At the ML model of the study of adsorption in HSE06+D4 (starting from r2SCAN's structures) level, the (101̄3) face of ordered Mg₀.₆Hg₀.₁Zn₀.₃ (P6₃mc) shows an adsorption energy of F by HSE06+D4 of -2.26 eV.